Properties predicted by machine learning for materials that may not exist (not calculations)

Compound	Symmetry	System	Method	Remark	Result
Th2Pt2In	P4/mbm	neutral Th vacancy, Th-rich	ML-r²SCAN	-	formation energy E_f 3.5 eV
spinel Lu2MnS4	-	-	ML-r²SCAN	without LO-TO splitting	top zone-centre optical mode 334 cm-1
dipotassium ditungstate	Cmc21	(010) slab	ML-r²SCAN	-	VBM depth below vacuum 6.1 eV
Ca2CdZnS4	I-42m	-	ML-DD-RSH-CAM with spin-orbit coupling	-	predicted energy band gap 4.1 eV
Sr3Ca2VSiO9	P3	-	ML-r²SCAN	-	bulk modulus 103 GPa
KBrO3 (11-20) (R3m)/Sr2Nb2O7 (010) (Cmc21) interface	-	-	ML-r2SCAN+rVV10 with HSE06 band edges	-	barrier height for holes going from KBrO3 to Sr2Nb2O7 0.0 eV
LuAl7Te16O44	P1	-	ML-r²SCAN	-	me* 3 m0
amorphous Al81Sr13Si6 oxide	-	-	ML-HSE06	a learned potential made the glass	predicted energy gap including band tails 5.2 eV
ZrGeTe4 (010) (Cmc21)/CsBr (110) (Pm-3m) interface	-	-	ML-r2SCAN+rVV10 with HSE06 band edges	-	barrier height for holes going from ZrGeTe4 to CsBr 1.8 eV
DyAuTe	C2/m	-	ML-r²SCAN	-	elastic shear modulus 21 GPa
DyPdSbO6	P312	300 K	ML-r²SCAN	-	lattice thermal conductivity κ_pure of isotopically pure material 13 W/mK
WBiPt4	Pmmm	(031) slab	ML-r²SCAN	-	WF 4.7 eV
GaAg7	Fm-3m	-	ML-r²SCAN	-	electrical resistivity at 300 K 5 micro-ohm cm
HfMo5C6	C2/m	(001) slab	ML-r²SCAN	-	WF 4.1 eV
Dy2S3	R-3c	Dy migration by the interstitial mechanism, charge: 2, path: the easiest	ML-r2SCAN+rVV10 on a learned potential's paths	-	diffusion barrier 2.0 eV
Sc2Ag4AuGe	P4/mmm	-	ML-PBEsol	-	elastic shear modulus 28 GPa